Task: estimate the ML-r²SCAN+rVV10 result for 1L-ZrS₃/Sn(100).
Answer: unrelaxed work of separation 0.36 J/m²

Task: estimate the ML-r²SCAN+rVV10 result for 1L-BiOBr/Al(111).
Answer: unrelaxed work of separation 0.29 J/m²

Q: What does ML-r²SCAN+rVV10 give for 1L-MoTe₂/Mo(110)?
A: The unrelaxed work of separation is 1.59 J/m².

Q: What does ML-r²SCAN+rVV10 give for 1L-BiOI/Td-WTe₂?
A: The unrelaxed work of separation is 0.21 J/m².

Q: What does ML-r²SCAN+rVV10 give for monolayer ZrS2 on Rh(111)?
A: The unrelaxed work of separation is 1.92 J/m².

Q: What does ML-r²SCAN+rVV10 give for 1L-SnO/Cu(100)?
A: The unrelaxed work of separation is 1.24 J/m².

Q: What does ML-r²SCAN+rVV10 give for 1L-WSSe (S side down)/Pd(111)?
A: The unrelaxed work of separation is 1.32 J/m².

Task: estimate the ML-r²SCAN+rVV10 result for 1L-ZrNCl/NiSi₂(110).
Answer: unrelaxed work of separation 0.28 J/m²

Task: estimate the ML-r²SCAN+rVV10 result for monolayer MoSSe (S side down) on Mo(111).
Answer: unrelaxed work of separation 2.41 J/m²

Q: What does ML-r²SCAN+rVV10 give for 1L-Sb₂Te₃/RhTe₂?
A: The unrelaxed work of separation is 0.35 J/m².

Q: What does ML-r²SCAN+rVV10 give for monolayer InSe on AuAl2(111)?
A: The unrelaxed work of separation is 0.50 J/m².

Q: What does ML-r²SCAN+rVV10 give for 1L-GaS/NbN(100)?
A: The unrelaxed work of separation is 1.12 J/m².

Task: estimate the ML-r²SCAN+rVV10 result for 1L-MoSi₂N₄/TiN(110).
Answer: unrelaxed work of separation 0.76 J/m²

Q: What does ML-r²SCAN+rVV10 give for 1L-PtSe₂/VTe₂?
A: The unrelaxed work of separation is 0.29 J/m².

Q: What does ML-r²SCAN+rVV10 give for 1L-WSe₂/NbN(100)?
A: The unrelaxed work of separation is 0.89 J/m².

Task: estimate the ML-r²SCAN+rVV10 result for monolayer HfSe2 on Cu(111).
Answer: unrelaxed work of separation 0.88 J/m²

Q: What does ML-r²SCAN+rVV10 give for monolayer PdS2 on Ag(111)?
A: The unrelaxed work of separation is 0.78 J/m².

Task: estimate the ML-r²SCAN+rVV10 result for 1L-α-In₂Se₃ (tetrahedral In down)/NbSe₂.
Answer: unrelaxed work of separation 0.24 J/m²

Task: estimate the ML-r²SCAN+rVV10 result for 1L-SnO/RuAl(110).
Answer: unrelaxed work of separation 2.01 J/m²

Task: estimate the ML-r²SCAN+rVV10 result for 1L-InSe/Cu(110).
Answer: unrelaxed work of separation 0.86 J/m²

Task: estimate the ML-r²SCAN+rVV10 result for monolayer BiOBr on PtTe2.
Answer: unrelaxed work of separation 0.22 J/m²

Task: estimate the ML-r²SCAN+rVV10 result for 1L-GaSe/ZrSiTe.
Answer: unrelaxed work of separation 0.25 J/m²

Q: What does ML-r²SCAN+rVV10 give for 1L-MoSSe (S side down)/Y(0001)?
A: The unrelaxed work of separation is 2.52 J/m².

Q: What does ML-r²SCAN+rVV10 give for monolayer MoSi2N4 on Td-MoTe2?
A: The unrelaxed work of separation is 0.27 J/m².